Estimates for ideal, clean interfaces

With ML-r2SCAN+rVV10, we obtain for I4/mcm SrS2(112) on P-4m2 InGaP2(001) [zincblende (100)] an ideal work of separation (W_sep) of 0.94 J/m2.
With ML-r2SCAN+rVV10, we obtain for MoO2(100) [P2_1/c] with a Ni(100) [Fm-3m] overlayer an ideal work of separation (W_sep) of 2.27 J/m2.
Calculations on CaGeN2(110) [I-42d] with a TaSb2(001) [C2/m] overlayer with ML-r2SCAN+rVV10 (remark: this method failed a lab check: work of separation) yield an ideal work of separation (W_sep) of 2.4 J/m2.
Calculations on KCl(110) [Fm-3m] with a PtGe2(101) [Pnnm] overlayer with ML-r2SCAN+rVV10 (remark: this method failed a lab check: work of separation) yield an ideal work of separation (W_sep) of 0.4 J/m2.
With ML-r2SCAN+rVV10, we obtain for Mg2PN3(100) [Cmc2_1] with a ThTe(111) [Pm-3m] overlayer (remark: this method failed a lab check: work of separation) an ideal work of separation (W_sep) of 1.45 J/m2.
With ML-r2SCAN+rVV10, we obtain for Rh(111) on BN(110) (zinc blende structure) (remark: this method failed its lab check) a separation work of 2.09 J/m2.
Calculations on Ag2MoO4(110) [Fd-3m] with a Sc2S3(001) [Fddd] overlayer with ML-r2SCAN+rVV10 yield an ideal work of separation (W_sep) of 1.13 J/m2.
With ML-r2SCAN+rVV10, we obtain for CuAlS2(101) [I-42d] with a LiCl(100) [Fm-3m] overlayer an ideal work of separation (W_sep) of 0.23 J/m2.
With ML-r2SCAN+rVV10, we obtain for BaZrO3(110) [Pm-3m] with a Cu3TaTe4(110) [P-43m] overlayer an ideal work of separation (W_sep) of 0.76 J/m2.
Calculations on Co2MnGa(100) [Fm-3m] with a NbRh3(100) [Pm-3m] overlayer with ML-r2SCAN+rVV10 yield an ideal work of separation (W_sep) of 5.88 J/m2.
With ML-r2SCAN+rVV10, we obtain for YGe(010) [Cmcm] with a W(110) [Pm-3n] overlayer an ideal work of separation (W_sep) of 3.29 J/m2.
With ML-r2SCAN+rVV10, we obtain for GaN(10-10) [P6_3mc] with an ErMg(111) [Pm-3m] overlayer (remark: this method failed a lab check: work of separation) an ideal work of separation (W_sep) of 2.82 J/m2.
With ML-r2SCAN+rVV10, we obtain for MgTiO3(01-12) [R-3] with a ZrSi(001) [Cmcm] overlayer (remark: this method failed a lab check: work of separation) an ideal work of separation (W_sep) of 2.02 J/m2.
With ML-r2SCAN+rVV10, we obtain for ZnGeAs2(100) [I-42d] with a Fe3Si(100) [Fm-3m] overlayer (remark: this method failed a lab check: work of separation) an ideal work of separation (W_sep) of 2.83 J/m2.
With ML-r2SCAN+rVV10, we obtain for ScAl3(111) [Pm-3m] with a BaNb7O9(001) [P4/mmm] overlayer an ideal work of separation (W_sep) of 1.27 J/m2.
With ML-r2SCAN+rVV10, we obtain for Gd3NbO7(010) [Cmcm] with a SrO(100) [Fm-3m] overlayer an ideal work of separation (W_sep) of 0.92 J/m2.
Calculations on Fm-3m Rh(111) on P63/mmc Sr(10-10) with ML-r2SCAN+rVV10 yield an ideal work of separation (W_sep) of 2.83 J/m2.
With ML-r2SCAN+rVV10, we obtain for Pm-3m CoAl(110) on P21/m HfTe3(001) an ideal work of separation (W_sep) of 1.77 J/m2.
Calculations on ThNi2(10-11) [P6/mmm] with a WC(10-10) [P-6m2] overlayer with ML-r2SCAN+rVV10 yield an ideal work of separation (W_sep) of 4.26 J/m2.
With ML-r2SCAN+rVV10, we obtain for SiO2(001) [P4_12_12] with a Ge2As2Te5(0001) [P-3m1] overlayer an ideal work of separation (W_sep) of 0.67 J/m2.
With ML-r2SCAN+rVV10, we obtain for P42/mnm IrO2(110) on Pa-3 PdSb2(100) an ideal work of separation (W_sep) of 2.07 J/m2.
Calculations on TiB2(10-11) [P6/mmm] with a PdTe(10-11) [P6_3/mmc] overlayer with ML-r2SCAN+rVV10 yield an ideal work of separation (W_sep) of 2.14 J/m2.
Calculations on P63/mmc Ta4AlC3(0001) on Cmcm BaPd(010) with ML-r2SCAN+rVV10 yield an ideal work of separation (W_sep) of 1.53 J/m2.
Calculations on Cr5B3(101) [I4/mcm] with a Pd(100) [Fm-3m] overlayer with ML-r2SCAN+rVV10 yield an ideal work of separation (W_sep) of 4.92 J/m2.